Estimates, from a fitted model

Columns: ML-estimated Debye θ [K]; ML-estimated volume per atom [Å³]; ML-estimated formation enthalpy [eV/atom]; ML-estimated bulk modulus [gigapascals]; ML-estimated total thermal conductivity [W/(m K)]
Cd0.67Ni0.33O 370 11.53 -1.3 158 5.7
aluminum gallium phosphide AlGa2P3 460 20.4 -0.61 87 29.3
yttrium ytterbium gold silicide Y0.2Yb0.8Au4Si4 230 17.77 -0.32 123 18.6
lithium gallium germanide LiGa2Ge 320 17.84 -0.24 56 7.0
NdSi3Ge 380 19.51 -0.41 88 18.9
K(NdTe3)4 180 31.7 -1.1 41.6 14.3
sodium nitride NaN 390 14.57 -0.09 31.9 8.9
yttrium zinc molybdenum nitride YZn3MoN5 430 13.04 -0.65 128 4.45
V2Ni0.85Te0.03Se3.97 270 17.85 -0.76 82 2.34
Ta6.7Ni2.3P4 370 14.43 -0.79 238 7.3
Cu2ZnSn0.53Ge0.47Se4 250 22.4 -0.47 63 2.57
La-Pd-Sn compound LaPd2Sn2 220 22.3 -0.9 94 18.7
Re3Ge6.87Ga0.13 430 15.47 -0.04 176 13.5
NbSi 530 15.33 -0.64 196 28.8
Zr-Pt-Fe compound Zr2Pt0.6Fe0.4 230 19.56 -0.57 124 5.3
strontium manganese iodide SrMn2I6 130 37.9 -1.2 17.2 0.87
manganese copper selenide MnCuSe3 220 20.5 -0.43 56 2.73
Eu8Ga16Si30 340 19.90 -0.32 72 8.8
Br8Ag5 130 26.5 -0.42 26.8 0.430
Cu3Sb4SnSr2 220 24.6 -0.49 57 12.5
V9Co6B3C 580 10.78 -0.43 252 7.7
Mo2.9V0.1Si4Tm2 450 16.37 -0.68 165 5.6
cesium magnesium bromide Cs3MgBr5 130 38.9 -2.1 13.4 0.443
In-Nb compound In0.93Nb3.07 230 18.58 -0.07 168 12.1